Within ML-r2SCAN, against HSE06's band edges, Mn_Ca in MgCa2O3 (space group P-3m1, trigonal) is found to have an ionisation energy of the defect's deepest level with respect to the closer band edge of 2.10 eV.
Ni_Cu in Cu2GeTeS2 (space group Imm2, orthorhombic) was studied in ML-r2SCAN, against HSE06's band edges, where its ionisation energy of the defect's deepest level with respect to the closer band edge equals 0.312 eV.
Within ML-r2SCAN, against HSE06's band edges, Co_Ga in CdGa2O4 (cadmium gallate) (space group P21/c, monoclinic) is found to have an ionisation energy of the defect's deepest level with respect to the closer band edge of 1.26 eV.
Within ML-r2SCAN, against HSE06's band edges, interstitial N in Hf2GeSiO8 (space group I-4) is found to have an ionisation energy of the defect's deepest level with respect to the closer band edge of 2.68 eV.
Within ML-r2SCAN, against HSE06's band edges, Al_Hf in TiHf3O8 (space group P-1, triclinic) is found to have an ionisation energy of the defect's deepest level with respect to the closer band edge of 1.08 eV.
Li_Zn in ZnCd4Te5 (space group R3m, rhombohedral) was studied in ML-r2SCAN+rVV10, against HSE06's band edges, where its ionisation energy of the defect's deepest level with respect to the closer band edge equals 0.181 eV.
C_i in Ga4Sr3O9 (space group P-1, triclinic) was studied in ML-r2SCAN, against HSE06's band edges, where its ionisation energy of the defect's deepest level with respect to the closer band edge equals 1.87 eV.
Within ML-r2SCAN+rVV10, against HSE06's band edges, H_i in Cu3TmI3Cl3 (space group P-31m, trigonal) (remark: 4f levels left out) is found to have an ionisation energy of the defect's deepest level with respect to the closer band edge of 0.94 eV.
Interstitial Pd in GeSn3O8 (space group Immm) was studied in ML-r2SCAN, against HSE06's band edges, where its ionisation energy of the defect's deepest level with respect to the closer band edge equals 1.07 eV.
Pd_Al in Al3InSb4 (space group P-43m, cubic) was studied in ML-r2SCAN+rVV10, against HSE06's band edges, where its ionisation energy of the defect's deepest level with respect to the closer band edge equals 0.61 eV.
Within ML-r2SCAN+rVV10, against HSE06's band edges, Cl_i in Ba2SiSb2As2 (space group Fdd2, orthorhombic) is found to have an ionisation energy of the defect's deepest level with respect to the closer band edge of 0.282 eV.
Sb on Se's site in MgSe (space group F-43m) was studied in ML-r2SCAN+rVV10, against HSE06's band edges, where its ionisation energy of the defect's deepest level with respect to the closer band edge equals 1.68 eV.